At the ML-r2SCAN level, trigonal Na2 O8 Si3 Zn1 (space group P3m1, #156) (remark: without LO-TO splitting) shows an ω_max(Γ) of 1138 1/cm.
At the ML-r²SCANh level, Li12La2Sb3As3 (space group C2221) (remark: without LO-TO splitting) shows an ω_max(Γ) of 426 1/cm.
According to ML-r²SCAN+rVV10, orthorhombic Cd1 Co1 S2 (space group Pna2₁, #33) (remark: without LO-TO splitting) has an ω_max(Γ) of 329 1/cm.
According to ML-r²SCAN+U, rhombohedral Mn1 O3 Se1 (space group R3̄c, #167) (remark: without LO-TO splitting) has an ω_max(Γ) of 785 1/cm.
According to ML-r²SCANh, YPS4 (space group Amm2) (remark: without LO-TO splitting) has an ω_max(Γ) of 610 1/cm.
According to ML-r²SCAN+U, Mg6Zr3Ti7O24 (space group Cc) (remark: without LO-TO splitting) has an ω_max(Γ) of 760 1/cm.
According to ML-r²SCANh, triclinic Na3 S8 Y3 Zr1 (space group P1̄, #2) (remark: without LO-TO splitting) has an ω_max(Γ) of 315 1/cm.
At the ML-r²SCAN+rVV10 level, monoclinic As1 Se1 Te1 (space group C2/m, #12) (remark: without LO-TO splitting) shows an ω_max(Γ) of 266 1/cm.
At the ML-r2SCAN level, Sr3TeO6 (space group P21/c) (remark: without LO-TO splitting) shows an ω_max(Γ) of 714 1/cm.
According to ML-r2SCAN, monoclinic As1 H1 Na2 O4 (space group P2₁, #4) (remark: without LO-TO splitting) has an ω_max(Γ) of 2797 1/cm.
According to ML-r2SCAN, triclinic Br6 Cu3 K2 Nb1 Se2 (space group P1̄, #2) (remark: without LO-TO splitting) has an ω_max(Γ) of 296 1/cm.
According to ML-r2SCAN, triclinic O7 Pb1 Si1 Sn2 Zn1 (space group P1̄, #2) (remark: without LO-TO splitting) has an ω_max(Γ) of 940 1/cm.
According to ML-PBEsol+U, triclinic Ag1 Cr2 Li1 S2 Se2 (space group P1̄, #2) (remark: without LO-TO splitting) has an ω_max(Γ) of 351 1/cm.
At the ML-r2SCAN level, NbCoGe (space group F-43m) (remark: without LO-TO splitting) shows an ω_max(Γ) of 274 1/cm.
According to ML-r²SCAN+U, trigonal Br19 Cl3 Fe3 Po3 Ti2 (space group P31m, #157) (remark: without LO-TO splitting) has an ω_max(Γ) of 331 1/cm.
According to ML-r2SCAN, orthorhombic Nd2 O5 Sn1 (space group Pbam, #55) (remark: without LO-TO splitting) has an ω_max(Γ) of 669 1/cm.
At the ML-r²SCAN+rVV10 level, trigonal Hf1 Se24 W8 Zr3 (space group P3m1, #156) (remark: without LO-TO splitting) shows an ω_max(Γ) of 317 1/cm.
At the ML-r2SCAN level, BeZn8Hg3Te9Se3 (space group Cc) (remark: without LO-TO splitting) shows an ω_max(Γ) of 405 1/cm.
According to ML-r²SCAN+U, rhombohedral Al3 In1 O8 Zn2 (space group R3̄m, #166) (remark: without LO-TO splitting) has an ω_max(Γ) of 730 1/cm.
According to ML-r2SCAN, SrI2·6H2O (space group P321) (remark: without LO-TO splitting) has an ω_max(Γ) of 3725 1/cm.
According to ML-r2SCAN, orthorhombic Ca3 O7 Zr2 (space group Cmc2₁, #36) (remark: without LO-TO splitting) has an ω_max(Γ) of 744 1/cm.
According to ML-r2SCAN, triclinic Hg1 S1 Se1 Zn1 (space group P1̄, #2) (remark: without LO-TO splitting) has an ω_max(Γ) of 301 1/cm.
At the ML-r²SCAN+U level, BaCrSn2F8 (space group R3c) (remark: without LO-TO splitting) shows an ω_max(Γ) of 509 1/cm.
At the ML-r2SCAN level, monoclinic Al1 Na1 O8 W2 (space group C2/c, #15) (remark: without LO-TO splitting) shows an ω_max(Γ) of 1024 1/cm.
At the ML-HSEsol level, triclinic Be5 Ca6 Hg3 Se10 Te4 (space group P1̄, #2) (remark: without LO-TO splitting) shows an ω_max(Γ) of 581 1/cm.
According to ML-r2SCAN, Yb2Ti2O7 (space group Fd-3m) (remark: without LO-TO splitting) has an ω_max(Γ) of 779 1/cm.
At the ML-r²SCANh level, triclinic Ag2 Dy1 La1 S4 (space group P1, #1) (remark: without LO-TO splitting) shows an ω_max(Γ) of 309 1/cm.
At the ML-r2SCAN level, BiAg3P2S8 (space group C2/c) (remark: without LO-TO splitting) shows an ω_max(Γ) of 574 1/cm.
At the ML-r2SCAN level, orthorhombic Ga8 Ge8 Pd1 Rh7 (space group Pmm2, #25) (remark: without LO-TO splitting) shows an ω_max(Γ) of 271 1/cm.
According to ML-r²SCAN+rVV10, orthorhombic As2 Ba2 Mg1 (space group Cmcm, #63) (remark: without LO-TO splitting) has an ω_max(Γ) of 291 1/cm.
According to ML-r2SCAN, rhombohedral Cu1 Fe2 Rh3 S8 (space group R3m, #160) (remark: without LO-TO splitting) has an ω_max(Γ) of 391 1/cm.
At the ML-r²SCANh level, MgZnS2 (space group P-4m2) (remark: without LO-TO splitting) shows an ω_max(Γ) of 360 1/cm.